Rough figures, taken from calculations and perturbed at random.

Approximate r²SCAN+rVV10 with HSE06 band edges barrier height for holes going from SiO2 to HfSe2 for a film of SiO2(101) (P4_12_12) on trigonal HfSe2(0001): about -3.77 eV.
What does approximate DFT-r2SCAN give for the E_rel (lowest found at r = 4.36 Å, q = -2, zero at the nearest pair) of Al at the Si position next to Sc at the Si position in 4H-silicon carbide? 0.08 eV.
The approximate HSE06 with spin–orbit coupling barrier height for holes going from MgS0.875Se0.125 to ZnSe for the junction between MgS0.875Se0.125 and ZnSe, pseudomorphic on GaAs(001) is about -1.22 eV.
Method: approximate DFT-r2SCAN; property: 3D migration barrier; structure: Ge migration by the vacancy mechanism in GaP (F-43m, zinc-blende, on Ga's site, paired with a vacancy of Ga, charge -2); value: about 2.5 eV.
As for MgCl2 on Bi2Te2S (remark: this method failed a lab check: barrier for holes), the barrier height for holes going from Bi2Te2S to MgCl2 with approximate r²SCAN+rVV10 with HSE06 band edges comes out at 3.4 eV.
Approximate DFT-HSE06 | Al in place of Ge or Si at the interface of Si0.5Ge0.5 on Ge(001) (1.55×10¹⁴ per cm²) (remark: the alloy is an ordered stand-in) | energy change on moving the impurity from the main interface site to a substitutional site in the third atomic layer of Ge | 0.0 eV
According to approximate DFT-HSE06, the [0 0 1] migration barrier for migration of the Ga(Sn)–V(Sn) pair in rutile tin dioxide (net charge -5) (remark: r2SCAN's barrier changed by -0.32 eV from the smaller supercell to the larger, so it may not be converged in the cell's size; The guest and the vacancy have formal charges of one sign, so they may repel, and be kept together only by the definition) equals 2.0 eV.
With exchange and correlation described by approximate DFT-r2SCAN, the migration barrier in the (0 0 1) plane for interstitial K diffusion in wurtzite gallium nitride (singly positive) is about 0.85 eV.
Note that the approximate r²SCAN+rVV10 ideal work of separation (W_sep) for cubic PtSn2(110) on a trigonal PtSe2(0001) substrate is about 0.67 J/m^2.
The approximate DFT-r2SCAN migration barrier in the (0 0 1) plane for interstitial Cu diffusion in rhombohedral lithium tantalate (singly positive) is about 0.23 eV.
The approximate r²SCAN+rVV10 prediction for the separation work of Nb(110) on HfSiO4(101) (zircon structure) (remark: this method failed its lab check) is 1.63 J/m^2.
Applied to the Si0.5Ge0.5/Si(001) heterostructure with an interfacial Ge or Si atom replaced by Ga (1.69·10¹⁴ at./cm²) (remark: the alloy is an ordered stand-in), approximate DFT-HSE06 gives the energy of segregation to the interface from within Si0.5Ge0.5 as about 0.04 eV.
